{"formula": "triclinic EuW(PO₄)₂", "sg": "#2", "xc": "ML-r²SCAN+U", "estimated energy band gap [eV]": 0.40}
{"formula": "tetragonal magnesium cadmium telluride MgCd₂Te₃", "sg": "#119", "xc": "ML-r²SCAN+rVV10", "ΔEf [eV/atom]": -0.68}
{"formula": "YC₂/InP(100) contact", "xc": "ML-r²SCAN", "interfacial energy σ [J/m^2]": -0.38}
{"formula": "Ba2PuPdW3O15", "sg": "Amm2", "case": "(211) surface, from the bulk band edges", "xc": "ML-HSE06", "VBM depth below vacuum [eV]": 7.63}
{"formula": "monoclinic LiMgB₂O₅", "sg": "#5", "xc": "ML-r²SCAN", "hole effective mass [m_e]": 6.3}
{"formula": "film of NbB(010) on BaO(100), lattice match 2", "xc": "ML-r²SCAN+rVV10 with HSE06 band edges", "remark": "this method failed a lab check", "Schottky barrier Φn [eV]": 0.01}
{"formula": "a-Zr₀.₄₁Zn₀.₃₂Si₀.₂₇O₁.₆₈", "xc": "ML-r²SCAN with HSE06's shift", "remark": "a learned potential made the glass; this method failed a lab check", "estimated Tauc band gap [eV]": 5.20}
{"formula": "amorphous Zr14Zn14Se40Te32", "xc": "ML-r²SCAN+rVV10", "remark": "a learned potential made the glass", "modulus of elasticity [GPa]": 26.8}
{"formula": "tetragonal Mg₁₆In₁₀Co₂Pt₃Rh₂", "sg": "#82", "xc": "ML-r²SCAN", "estimated energy band gap [eV]": 0.00}
{"formula": "amorphous Ga49Ge41W10 oxide", "xc": "ML-r²SCAN+rVV10", "remark": "a learned potential made the glass", "formation energy relative to the pure elements [eV/atom]": -1.88}
{"formula": "rhombohedral lanthanum bismuth sulfide La₃BiS₆", "sg": "#148", "xc": "ML-r²SCAN", "estimated energy band gap [eV]": 2.65}
{"formula": "AlSb₀.₄₃₇₅As₀.₅₆₂₅/Hg₀.₃₇₅Cd₀.₆₂₅S₀.₈₇₅Te₀.₁₂₅ heterostructure, (001) orientation, at the in-plane lattice constant of InP", "xc": "ML-HSE06+SOC", "remark": "this method failed a lab check", "conduction band discontinuity ΔEc (positive if higher in Hg₀.₃₇₅Cd₀.₆₂₅S₀.₈₇₅Te₀.₁₂₅) [eV]": -1.24}
{"formula": "BL Ta₃SiTe₆", "xc": "ML-r²SCAN+rVV10", "remark": "this method failed a lab check", "work of adhesion (Wad) [J/m^2]": 0.362}
{"formula": "Mg(0001)/Bi₂Ru₂O₇(111) interface", "xc": "ML-r²SCAN+rVV10", "remark": "this method failed a lab check", "ideal work of separation (W_sep) [J/m^2]": 2.91}
{"formula": "tetragonal ordered Sn₀.₅Ge₀.₅O₂", "sg": "#109", "case": "Sb incorporated on the Ge sublattice (Sb_Ge)", "xc": "ML-DD-RSH-CAM", "remark": "further charges may be stable", "trap level Et − Ev (+1/0) [eV]": 4.31}
{"formula": "monoclinic NaLuP₂S₆", "sg": "#5", "case": "(110) facet", "xc": "ML-r²SCAN+rVV10", "γ_surf [J/m^2]": 0.35}
{"formula": "La2YbMn2FeRu2", "sg": "P1", "xc": "ML-r²SCAN", "K0 [GPa]": 71}
{"formula": "Gd4PtO7", "sg": "P-1", "case": "(103) surface, from the bulk band edges", "xc": "ML-r²SCAN", "VBM depth below vacuum [eV]": 4.88}
{"formula": "crystalline W3Ti on amorphous ZrO2", "xc": "ML-r²SCAN", "remark": "a learned potential made the glass", "work of separation W_sep without relaxation [J/m^2]": 3.66}
{"formula": "trigonal Ge₃MoO₆", "sg": "#149", "xc": "ML-r²SCAN+U", "modulus of rigidity (G) [GPa]": 21.4}
{"formula": "monoclinic tin ruthenium selenide SnRuSe", "sg": "#14", "case": "(113̄) facet", "xc": "ML-RPBE", "HCOO adsorption energy (RPBE) [eV]": -1.07}
{"formula": "tetragonal ordered Hf₀.₅Zr₀.₅Pd", "sg": "#139", "case": "(100) facet", "xc": "ML-r²SCAN", "vacuum work function [eV]": 3.94}
{"formula": "K2MnCl4·2H2O", "sg": "I-42m", "xc": "ML-r²SCAN+U", "ΔEf [eV/atom]": -1.57}
{"formula": "a-Ge₀.₂Sb₀.₂₁Te₀.₅₉", "xc": "ML-r²SCAN", "remark": "a learned potential made the glass", "DC dielectric constant": 40.1}
{"formula": "orthorhombic Al₂Mo₃O₁₂", "case": "H in an interstitial position (Hᵢ)", "xc": "ML-r²SCAN with HSE06 band edges", "remark": "further charges may be stable", "trap level Et − Ev (0/-1) [eV]": 5.05}
{"formula": "CaSnO₃/Pb₀.₅Ba₀.₅TiO₃ heterostructure, (001) orientation, at the in-plane lattice constant of Ca₀.₅Pb₀.₅HfO₃", "xc": "an ML model of a dielectric-dependent hybrid+SOC", "remark": "this method failed a lab check", "conduction band discontinuity ΔEc (positive if higher in Ba₀.₅Pb₀.₅TiO₃) [eV]": -0.52}
{"formula": "monoclinic Sr(OH)Br", "sg": "#12", "case": "temperature: 300", "xc": "ML-r²SCAN", "average lattice thermal conductivity κL at 300 K without isotope scattering (Boltzmann transport equation, r2SCAN) [W m⁻¹ K⁻¹]": 1.90}
{"formula": "R-3c InF3(01-12) on R-3m NaHoS2(10-14), fit 2", "xc": "ML-r²SCAN+rVV10 with HSE06 band edges", "remark": "4f levels left out", "valence band discontinuity ΔEv (positive if higher in InF₃) [eV]": -4.63}
{"formula": "hexagonal potassium bismuth sulfide KBiS₂", "sg": "#194", "xc": "ML-r²SCAN+rVV10", "remark": "without LO-TO splitting", "top zone-centre optical mode [cm⁻¹]": 262}
{"formula": "LiCl(100)/tetragonal GeO₂(110) interface, lattice match 2", "xc": "ML-r²SCAN+rVV10", "remark": "this method failed a lab check", "ideal work of separation (W_sep) [J/m^2]": 0.42}
{"formula": "tetragonal intermetallic Zr₂RhCd", "sg": "#99", "xc": "ML-r²SCAN", "electrical resistivity at 300 K [μΩ cm]": 25.7}
{"formula": "triclinic barium tantalum fluoride BaTa₂F₁₂", "sg": "#1", "xc": "ML-r²SCAN", "remark": "without LO-TO splitting", "top zone-centre optical mode [cm⁻¹]": 706}